Estimates from a network trained on simulations for materials that may not exist (not first-principles results):

cubic BaS(100)/rhombohedral CdCN₂(11-20) was studied in ML-r²SCAN+rVV10 with HSE06 band edges, where its VBO (BaS − CdCN₂) equals 0.06 eV. Within ML-r²SCAN+rVV10 with HSE06 band edges, cubic Si(111)/tetragonal Ga₂AsP(112) [zincblende (110)] is found to have a VBO (Si − Ga₂AsP) of 0.17 eV. Within ML-r²SCAN+rVV10 with HSE06 band edges, cubic LiBr(110)/cubic AlAs(110) is found to have a VBO (LiBr − AlAs) of -2.90 eV. Within ML-r²SCAN+rVV10 with HSE06 band edges, cubic KCl(100)/tetragonal BaWO₄(001) is found to have a VBO (KCl − BaWO₄) of 0.26 eV. orthorhombic InI(111)/cubic ZrOS(110) was studied in ML-r²SCAN+rVV10 with HSE06 band edges, where its VBO (InI − ZrOS) equals 2.02 eV. Within ML-r²SCAN+rVV10 with HSE06 band edges, P4/nmm BaHI(001) on F-43m InP(110) is found to have a VBO (BaHI − InP) of -0.81 eV. Within ML-r²SCAN+rVV10 with HSE06 band edges, cubic BAs(110)/double perovskite Ca₃WO₆(010) is found to have a VBO (BAs − Ca₃WO₆) of 3.90 eV. Within ML-r²SCAN+rVV10 with HSE06 band edges, rhombohedral RbLuO₂(0001)/cubic TiPtGe(100) is found to have a VBO (RbLuO₂ − TiPtGe) of 0.08 eV. F-43m ZnTe(110) on I41/a CaZnF4(001) was studied in ML-r²SCAN+rVV10 with HSE06 band edges, where its VBO (ZnTe − CaZnF₄) equals 5.27 eV. wolframite InNbO₄(110)/cubic Bi₂Sn₂O₇(110) was studied in ML-r²SCAN+rVV10 with HSE06 band edges, where its VBO (InNbO₄ − Bi₂Sn₂O₇) equals -0.71 eV. P63/mmc MoSe2(0001) on I41/amd GdVO4(100) was studied in ML-r²SCAN+rVV10 with HSE06 band edges (remark: 4f levels left out), where its VBO (MoSe₂ − GdVO₄) equals 3.05 eV. orthorhombic RuP₂(101)/cubic Ge(110), fit 2 was studied in ML-r²SCAN+rVV10 with HSE06 band edges, where its VBO (RuP₂ − Ge) equals -0.62 eV. orthorhombic SrGd₂O₄(001)/eulytite-type Bi₄Ge₃O₁₂(110) was studied in ML-r²SCAN+rVV10 with HSE06 band edges (remark: 4f levels left out), where its VBO (SrGd₂O₄ − Bi₄Ge₃O₁₂) equals 0.39 eV. Within ML-r²SCAN+rVV10 with HSE06 band edges, cubic NaBr(100)/triclinic HfZrO₄(101) [baddeleyite (-101)] is found to have a VBO (NaBr − HfZrO₄) of 0.12 eV. Within ML-r²SCAN+rVV10 with HSE06 band edges, F-43m BeTe(110) on Pnma YF3(010) is found to have a VBO (BeTe − YF₃) of 6.44 eV. Within ML-r²SCAN+rVV10 with HSE06 band edges, orthorhombic SrV₂O₆(100)/monoclinic Zn₃Mo₂O₉(001) is found to have a VBO (SrV₂O₆ − Zn₃Mo₂O₉) of -2.43 eV. Within ML-r²SCAN+rVV10 with HSE06 band edges, half-Heusler LiZnN(110)/cubic OsSi(110) is found to have a VBO (LiZnN − OsSi) of -1.43 eV. Within ML-r²SCAN+rVV10 with HSE06 band edges, orthorhombic Ba₂ZnSb₂(110)/cubic InP(111)B is found to have a VBO (Ba₂ZnSb₂ − InP) of 0.68 eV. Within ML-r²SCAN+rVV10 with HSE06 band edges, tetragonal ZrO₂(001)/tetragonal CaHI(001) is found to have a VBO (ZrO₂ − CaHI) of -2.03 eV. tetragonal BaTiO₃(100)/tetragonal BaTe₃(001), fit 2 was studied in ML-r²SCAN+rVV10 with HSE06 band edges, where its VBO (BaTiO₃ − BaTe₃) equals -0.50 eV. cubic CsPbBr₃(100)/zinc-blende ZnTe(100), fit 2 was studied in ML-r²SCAN+rVV10 with HSE06 band edges, where its VBO (CsPbBr₃ − ZnTe) equals -0.26 eV. P21/c LaTaO4(001) on F-43m InAs(110), fit 2 was studied in ML-r²SCAN+rVV10 with HSE06 band edges, where its VBO (LaTaO₄ − InAs) equals -2.99 eV. antiperovskite Na₃OCl(100)/tetragonal Cu₂HgGeS₄(110) was studied in ML-r²SCAN+rVV10 with HSE06 band edges, where its VBO (Na₃OCl − Cu₂HgGeS₄) equals -1.17 eV. Within ML-r²SCAN+rVV10 with HSE06 band edges, cubic RbI(110)/zircon-type ZrSiO₄(100) is found to have a VBO (RbI − ZrSiO₄) of 1.86 eV.